Surrogate-model predictions

| Compound | Symmetry | System | Theory | Remark | Result |
|---|---|---|---|---|---|
| α-Al2O3 | R-3c, rhombohedral | arsenic-barium pair (As(Al)–Ba(Al)) | ML-estimated HSE06 hybrid DFT | shallow levels aren't counted | (+2/+1) defect level above the top of the valence band 0.83 eV |
| HfO2 | Pca2_1, orthorhombic | boron-lanthanum pair (B(Hf)–La(Hf)) | estimated HSE06 hybrid DFT | - | binding energy (energy released on pairing) for B(Hf)^-1 + La(Hf)^-1 -> (B(Hf)-La(Hf))^-2 0.6 eV |
| 3C-SiC | - | beryllium-phosphorus pair (Be(Si)–P(Si)) | estimated HSE06 hybrid DFT | - | binding energy (energy released on pairing) for Be(Si)^-2 + P(Si)^+1 -> (Be(Si)-P(Si))^-1 0.97 eV |